Estimates, from a fitted model

Columns: ML-estimated electronic dielectric constant; ML-estimated dielectric constant; ML-estimated band gap [electron volts]; ML-estimated average volume per atom [Å³]; ML-estimated highest phonon frequency [THz]
KCoF<sub>4</sub> [Pbcn] | 2.25, 6.9, 2.89, 14.2, 17.7
Li<sub>2.2</sub>C<sub>0.8</sub>N | 3.37, 8.6, 4.31, 10.8, 52.2
BeAs<sub>2</sub> | 10.1, 11.8, 1.22, 19.0, 16.2
MgGeP2 | 8.2, 10.8, 2.08, 22, 12.1
K2SnZnSe4 | 5.3, 9.4, 2.29, 27, 7.71
diyttrium triselenide (Y<sub>2</sub>Se<sub>3</sub>) | 6.4, 14.2, 2.22, 28, 6.70
scandium(III) iodide (ScI<sub>3</sub>) | 4.79, 7.4, 2.76, 38, 7.43
Cr<sub>1.25</sub>Fe<sub>0.75</sub>O<sub>3</sub> | 5.6, 15.4, 1.84, 10.2, 20.7
GaIn<sub>2</sub>O<sub>4</sub> | 4.03, 11.3, 3.02, 12.3, 20.2
hydrogen phosphide (PH<sub>3</sub>) | 2.98, 3.67, 6.22, 13.8, 85.3
GeP<sub>2</sub>S<sub>6</sub> | 5.2, 8.1, 2.78, 25, 18.2
EuGeP<sub>2</sub> | 11.3, 16.1, 1.07, 23, 10.7
Ba<sub>5</sub>Ho<sub>8</sub>Zn<sub>4</sub>S<sub>21</sub> | 5.7, 15.0, 2.73, 23, 10.7
GaIr<sub>2</sub>LaO<sub>15</sub>Sr<sub>8</sub> | 4.71, 15.0, 0.90, 14.5, 20.4
LiNbSi<sub>3</sub>O<sub>9</sub> | 2.88, 7.3, 4.96, 12.7, 34.9
La<sub>0.13</sub>Y<sub>0.064</sub>Al<sub>0.576</sub>Ga<sub>0.23</sub>N | 5.00, 14.3, 3.98, 12.1, 24.8
Ca<sub>0.84</sub>Fe<sub>0.16</sub>O | 3.71, 12.5, 3.05, 13.5, 15.0
Cr2CdPb3S7 | 10.0, 39.0, 0.98, 22, 10.6
LiBiPt2O4 | 8.0, 22.9, 1.34, 13.0, 19.4
Lu2ZnB4O10 | 3.19, 9.9, 6.18, 9.5, 37.3